{"compound": "Rh2Sc5Ti8V", "space_group": "Imm2, orthorhombic", "method": "ML-DFT (r2SCAN)", "stiffness coefficient c13 [GPa]": 72}
{"compound": "Tl2CaUTe4", "space_group": "P2/m", "method": "ML-r2SCAN+rVV10", "stiffness coefficient c13 [GPa]": 25}
{"compound": "LaRh5Ge2", "space_group": "Immm", "method": "ML-DFT (r2SCAN)", "stiffness coefficient c13 [GPa]": 134}
{"compound": "Fe3H12Li3Ni6Pt13", "space_group": "P-3, trigonal", "method": "ML-DFT (r2SCAN)", "stiffness coefficient c13 [GPa]": 130}
{"compound": "Er4Mo2Ti3", "space_group": "P-3m1, trigonal", "method": "ML-DFT (r2SCAN)", "stiffness coefficient c13 [GPa]": 47}
{"compound": "KBC6H3Br5", "space_group": "P21", "method": "ML-r2SCAN+rVV10", "stiffness coefficient c13 [GPa]": 9}
{"compound": "RbCa(CO3)F", "space_group": "P-6m2", "method": "ML-DFT (r2SCAN)", "stiffness coefficient c13 [GPa]": 29}
{"compound": "ordered SrIn0.5Ga0.5Au2F10", "space_group": "P2_1/c, monoclinic", "method": "ML-DFT (r2SCAN)", "stiffness coefficient c13 [GPa]": 30}
{"compound": "N3Sc2", "space_group": "P6/m, hexagonal", "method": "ML-DFT (r2SCAN)", "stiffness coefficient c13 [GPa]": 96}
{"compound": "C3NbScW", "space_group": "P3m1, trigonal", "method": "ML-DFT (r2SCAN)", "stiffness coefficient c13 [GPa]": 154}
{"compound": "Ba2Pd12As7", "space_group": "P-6", "method": "ML-DFT (r2SCAN)", "stiffness coefficient c13 [GPa]": 94}
{"compound": "F6OSr4", "space_group": "P2_12_12_1, orthorhombic", "method": "ML-DFT (r2SCAN)", "stiffness coefficient c13 [GPa]": 44}
{"compound": "ordered Hf0.5Ti0.5Cu", "space_group": "P4/mmm, tetragonal", "method": "ML-DFT (r2SCAN)", "stiffness coefficient c13 [GPa]": 115}
{"compound": "Ba3Zn3As3Br2Cl", "space_group": "I-4m2", "method": "ML-DFT (r2SCAN)", "stiffness coefficient c13 [GPa]": 27}
{"compound": "GaLa2Mg3Ni2", "space_group": "Cm, monoclinic", "method": "ML-DFT (r2SCAN)", "stiffness coefficient c13 [GPa]": 42}
{"compound": "BaCr2Si", "space_group": "P63/mmc", "method": "ML-DFT (r2SCAN)", "stiffness coefficient c13 [GPa]": 19}